## Al3Si in contact with Al2O3, with 4.5 interfacial O atoms per nm²
ML-r2SCAN results
remark: a learned potential made the glass
W_sep (unrelaxed): 2.66 J/m²

## a-Ti–Sn–Se–S (16 at.% Ti, 11 at.% Sn, 48 at.% Se and 25 at.% S)
ML-r2SCAN with HSE06's shift results
remark: a learned potential made the glass; this method failed a lab check
predicted Tauc band gap: 1.37 eV